Rough figures, taken from calculations and perturbed at random.

System: He_i diffusion in Y2O3 (Ia-3, bixbyite, neutral); functional: approximate DFT-r2SCAN; three-dimensional migration energy: about 0.93 eV.
The approximate DFT-r2SCAN result for the migration energy barrier Em parallel to the (0 0 1) plane of Zr_i diffusion in GaN (P63mc, wurtzite, +4 charge state) (remark: In r2SCAN a form with the displaced host atom further from the guest, or the host further rearranged, lies up to 0.2 eV below the lowest compact form) is about 1.34 eV.
The migration energy barrier Em parallel to the (0 0 1) plane for Ru_i diffusion in SiC (P63mc, 4H, neutral), according to approximate DFT-HSE06, is 1.9 eV.
Here the migration energy barrier Em parallel to the (0 0 1) plane for diffusion of carbon-site oxygen via carbon vacancies in SiC (P63mc, 4H, neutral) is given by approximate DFT-HSE06 as 3.34 eV.
The [0 0 1] migration barrier that approximate DFT-r2SCAN assigns to Sn migration by the vacancy mechanism in HfO2 (P21/c, monoclinic, on Hf's site, paired with a vacancy of Hf, charge -4) is about 2.88 eV.
The three-dimensional migration energy obtained with approximate DFT-HSE06 for C_i diffusion in GaP (F-43m, zinc-blende, +2 charge state) is about 1.16 eV.
Approximate DFT-r2SCAN | diffusion of aluminum-site zirconium via aluminum vacancies in Al2O3 (R-3c, corundum, -2 charge state) | three-dimensional migration energy | about 2.79 eV
The table lists the approximate DFT-HSE06 three-dimensional migration energy for K_i diffusion in Sc2O3 (Ia-3, bixbyite, +1 charge state) as 1.3 eV.
